Estimated by a model fitted to DFT

| Crystal | Space group | System | Method | Remark | Result |
|---|---|---|---|---|---|
| HfO2 | Pca21 | Mo on Hf's site next to Nb on Hf's site | surrogate HSE06 | shallow levels aren't counted | (-/2-) thermodynamic transition level above the valence band edge 4.68 eV |
| alpha-aluminium oxide | R-3c | pair made of C at an interstitial site and a Cl atom occupying an O lattice site | ML-estimated HSE06 | - | pairing energy for Cl_O⁺ + C_i²⁺ → (Cl_O–C_i)³⁺ (> 0 is attractive) -0.43 eV |
| SiC | P63mc | S migration by the vacancy mechanism, 4H, on Si's site, paired with a vacancy of Si, charge -1 | ML-estimated r2SCAN | - | migration barrier 4.45 eV |